{"compound": "CdZnGa3Sb3S2", "space_group": "Pm", "method": "ML-r2SCAN meta-GGA", "predicted bandgap energy [eV]": 0.48}
{"compound": "monoclinic CaGaO", "space_group": "P2₁/c, no. 14", "method": "ML-r2SCAN meta-GGA", "predicted bandgap energy [eV]": 0.00}
{"compound": "monoclinic K₄AuIBr₂", "space_group": "P2/m, no. 10", "method": "ML-r2SCAN+rVV10", "predicted bandgap energy [eV]": 3.57}
{"compound": "tetragonal CdIn₁₈C₁₈", "space_group": "I4/mmm, no. 139", "method": "ML-r2SCAN meta-GGA", "predicted bandgap energy [eV]": 0.00}